Estimates for ideal, clean interfaces

film of Sc (0001) on YPO$_4$ (100)
functional: estimated r2SCAN+rVV10
remark: this method failed a lab check: a work of adhesion's change between two substrates
reversible work per unit area to separate the interface into two free surfaces: 1.46 J m-2

Im-3m W(100) on C2/m NbAs2(10-1)
functional: estimated r2SCAN+rVV10
work per unit area to separate the interface into two free surfaces: 3.55 J m-2

film of Ca (111) on baddeleyite-type HfO$_2$ (001)
functional: estimated r2SCAN+rVV10
remark: this method failed a lab check: a work of adhesion's change between two substrates
reversible work per unit area to separate the interface into two free surfaces: 1.75 J m-2

cubic YMg (111) deposited on orthorhombic BaCl$_2$ (001)
functional: estimated r2SCAN+rVV10
remark: this method failed a lab check: work of separation
work per unit area to separate the interface into two free surfaces: 0.83 J m-2

hexagonal Tm (10$\bar{1}$1) deposited on hexagonal Nb$_2$AlC (0001)
functional: estimated r2SCAN+rVV10
work per unit area to separate the interface into two free surfaces: 3.46 J m-2

Pmmn TaNi3(010) on I-42d AgInTe2(110)
functional: estimated r2SCAN+rVV10
remark: this method failed a lab check: work of separation
work per unit area to separate the interface into two free surfaces: 2.49 J m-2

trigonal Ta$_2$N (10$\bar{1}$0) deposited on cubic Nb$_3$Pt (100)
functional: estimated r2SCAN+rVV10
work per unit area to separate the interface into two free surfaces: 5.38 J m-2

Pm-3m NdZn(110) on F-43m TbNiSb(110)
functional: estimated r2SCAN+rVV10
remark: this method failed a lab check: work of separation
work per unit area to separate the interface into two free surfaces: 2.23 J m-2

Imma Ca3GeO(110) on Fm-3m CeO2(111)
functional: estimated r2SCAN+rVV10
work per unit area to separate the interface into two free surfaces: 1.83 J m-2

R-3m MoB2(10-14) on P6/mmm YbSi2(10-11)
functional: estimated r2SCAN+rVV10
work per unit area to separate the interface into two free surfaces: 2.56 J m-2

cubic Rh (110) deposited on cubic TmIn$_3$ (110)
functional: estimated r2SCAN+rVV10
work per unit area to separate the interface into two free surfaces: 3.8 J m-2

trigonal CaMg$_2$As$_2$ (10$\bar{1}$1) deposited on tetragonal Sr$_2$ZnN$_2$ (110)
functional: estimated r2SCAN+rVV10
work per unit area to separate the interface into two free surfaces: 0.87 J m-2

cubic PrHg (110) deposited on cubic Ge (111)
functional: estimated r2SCAN+rVV10
remark: this method failed a lab check: work of separation
work per unit area to separate the interface into two free surfaces: 1.91 J m-2

tetragonal Ni$_3$P (101) deposited on orthorhombic RuGa$_2$ (010)
functional: estimated r2SCAN+rVV10
remark: this method failed a lab check: work of separation
work per unit area to separate the interface into two free surfaces: 3.29 J m-2

tetragonal SrHBr (001) deposited on cubic ScN (100)
functional: estimated r2SCAN+rVV10
work per unit area to separate the interface into two free surfaces: 0.29 J m-2

tetragonal TaAs (001) deposited on orthorhombic PdGe (111)
functional: estimated r2SCAN+rVV10
work per unit area to separate the interface into two free surfaces: 3.31 J m-2

tetragonal Ni$_3$P (110) deposited on cubic Si (110)
functional: estimated r2SCAN+rVV10
remark: this method failed a lab check: work of separation
work per unit area to separate the interface into two free surfaces: 2.57 J m-2

hexagonal Zr (0001) deposited on cubic NdCd (111)
functional: estimated r2SCAN+rVV10
work per unit area to separate the interface into two free surfaces: 2.72 J m-2

hexagonal VP (10$\bar{1}$0) deposited on cubic NbFeSb (110)
functional: estimated r2SCAN+rVV10
remark: this method failed a lab check: work of separation
work per unit area to separate the interface into two free surfaces: 2.97 J m-2

tetragonal Ti$_5$Si$_4$ (001) deposited on cubic BP (110)
functional: estimated r2SCAN+rVV10
remark: this method failed a lab check: work of separation
work per unit area to separate the interface into two free surfaces: 2.36 J m-2

cubic MgIn$_2$S$_4$ (100) deposited on orthorhombic SrBi$_2$Ta$_2$O$_9$ (100)
functional: estimated r2SCAN+rVV10
work per unit area to separate the interface into two free surfaces: 1.04 J m-2

SiC (110) (F$\bar{4}$3m) deposited on tetragonal CdZnTe$_2$ (100) [zincblende (110)]
functional: estimated r2SCAN+rVV10
work per unit area to separate the interface into two free surfaces: 1.29 J m-2

cubic YPd$_3$ (100) deposited on trigonal Ta$_2$N (11$\bar{2}$$\bar{1}$)
functional: estimated r2SCAN+rVV10
work per unit area to separate the interface into two free surfaces: 3.94 J m-2

orthorhombic BiTi$_8$O$_7$ (010) deposited on orthorhombic GaO$_2$H (100)
functional: estimated r2SCAN+rVV10
remark: this method failed a lab check: work of separation
work per unit area to separate the interface into two free surfaces: 0.86 J m-2